Values estimated by a neural network (not simulated directly)

With ML-r2SCAN, we obtain for the a-SiO2/a-HfO2 interface with Zr–Li oxide interlayer (cation ratio 75:25) (remark: a learned potential made the glass; this method failed a lab check; the HfO2 is largely crystalline) a V_th shift of -0.362 V.

Calculations on a bismuth vacancy in BiIn2AlS6 in P2_1/m (growth conditions giving the lowest defect formation energy) with ML-r2SCAN+rVV10 with HSE06 band edges (remark: further charges may be stable) yield a formation energy (E_F = E_g/2) of 1.51 eV.

Calculations on amorphous (SiO2)0.57(HfO2)0.3(ZnO)0.13 with ML-r2SCAN+rVV10 (remark: a learned potential made the glass) yield a modulus of elasticity of 82 GPa.

Calculations on the junction between ZnxCd1−xSe (x = 0.125) and In0.75Ga0.25As0.5P0.5 on a (001) InP substrate with ML-HSE06 with spin–orbit coupling (remark: this method failed a lab check) yield a ΔE_c (In0.75Ga0.25As0.5P0.5 relative to Zn0.125Cd0.875Se) of 0.09 eV.

With ML-r2SCAN, we obtain for BaSiN2 in I-42d a modulus of rigidity of 64 GPa.

With ML-r2SCAN, we obtain for copper cadmium tin sulfide (Cu2CdSnS4) in Pmn2_1 a κ_L (avg., isotopically pure, 300 K, r2SCAN-BTE) of 5.6 W/mK.

Calculations on C4H12O14P2Zn in P-1 with ML-r2SCAN+rVV10 yield a m_e* of 6.4 m_e.

Calculations on a film of CuGaS2(101) on trigonal Si3N4(10-10) with ML-r2SCAN+rVV10 (remark: this method failed a lab check) yield an interface separation energy of 1.43 J/m2.

Calculations on Se and Zn on each other's sites in ZnSe in P63mc (charge: 0) with ML-r2SCAN yield a defect formation energy E_form of a closely spaced antisite pair of 5.99 eV.

With ML-r2SCAN with HSE06 band edges, we obtain for a manganese substitutional on vanadium in LaV2O6(IO3) in Pbcm (remark: further charges may be stable) a (0/-1) defect level above the top of the valence band of 2.37 eV.

Calculations on the junction between AlP and Al0.6875Ga0.3125As0.9375P0.0625 on a (110) GaAs substrate with ML-HSE06 with spin–orbit coupling (remark: this method failed a lab check) yield a ΔE_c (Al0.6875Ga0.3125As0.9375P0.0625 relative to AlP) of 0.45 eV.

With ML-r2SCAN+U, we obtain for NaV(PO4)Cl in Aem2 an E_f of -2.41 eV per atom.

With ML-r2SCAN+rVV10 with HSE06 band edges, we obtain for Pm-3m LuMg(111) on Fm-3m KF(100) (remark: this method failed a lab check) an n-type SBH of 0.54 eV.

With ML-r2SCAN+rVV10, we obtain for Rb2NaGdP2 in Ibam a valence-band hole effective mass of 1.30 m_e.

Calculations on Ag3PC2S4O2 in P-1 with ML-HSE06 yield an electronic dielectric constant of 4.57.

With ML-r2SCAN with HSE06's shift, we obtain for amorphous Ta38Y33Al29 oxide (remark: a learned potential made the glass; this method failed a lab check) an estimated band gap energy by the Tauc method of 5.04 eV.